crystalline MoNi on top of a-HfO₂, with 2 interfacial O atoms per nm² / ML-DFT (r2SCAN) (remark: a learned potential made the glass; this method failed a lab check) / effective metal work function: 4.45 eV
crystalline Nb3Pb on amorphous HfO2 with 7 O/nm² between them / ML-DFT (r2SCAN) (remark: a learned potential made the glass; this method failed a lab check) / effective metal work function: 4.13 eV
Fe₃Ni on top of a-Al₂O₃ / ML-DFT (r2SCAN) (remark: a learned potential made the glass; this method failed a lab check) / effective metal work function: 4.38 eV
Mn₃Hf on top of a-ZrO₂ / ML-DFT (r2SCAN) (remark: a learned potential made the glass; this method failed a lab check) / effective metal work function: 3.88 eV
Sc on top of a-SiO₂ / ML-DFT (r2SCAN) (remark: a learned potential made the glass; this method failed a lab check) / effective metal work function: 3.33 eV
Pb₃Co on top of a-HfSiO₄ / ML-DFT (r2SCAN) (remark: a learned potential made the glass; this method failed a lab check) / effective metal work function: 4.27 eV
AuTc on amorphous SiO2 / ML-DFT (r2SCAN) (remark: a learned potential made the glass; this method failed a lab check) / effective metal work function: 4.54 eV
CoRh on top of a-HfO₂, with 7 interfacial O atoms per nm² / ML-DFT (r2SCAN) (remark: a learned potential made the glass; this method failed a lab check) / effective metal work function: 5.66 eV
SnCa on top of a-ZrO₂ / ML-DFT (r2SCAN) (remark: a learned potential made the glass; this method failed a lab check) / effective metal work function: 3.55 eV
SbW on amorphous Al2O3 / ML-DFT (r2SCAN) (remark: a learned potential made the glass; this method failed a lab check) / effective metal work function: 4.61 eV
Sn₃Zn on top of a-HfO₂ / ML-DFT (r2SCAN) (remark: a learned potential made the glass; this method failed a lab check) / effective metal work function: 4.16 eV
CoTc on top of a-HfO₂, with 7 interfacial O atoms per nm² / ML-DFT (r2SCAN) (remark: a learned potential made the glass; this method failed a lab check) / effective metal work function: 5.10 eV
crystalline Hf₃NbN₄ on top of a-HfSiO₄, with 7 interfacial O atoms per nm² / ML-DFT (r2SCAN) (remark: a learned potential made the glass; this method failed a lab check) / effective metal work function: 4.83 eV
largely disordered IrPt on amorphous Al2O3 / ML-DFT (r2SCAN) (remark: a learned potential made the glass; this method failed a lab check) / effective metal work function: 5.46 eV
largely disordered Zr₃Rh on top of a-HfO₂ / ML-DFT (r2SCAN) (remark: a learned potential made the glass; this method failed a lab check) / effective metal work function: 3.55 eV
crystalline W3Os on amorphous Al2O3 / ML-DFT (r2SCAN) (remark: a learned potential made the glass; this method failed a lab check) / effective metal work function: 4.60 eV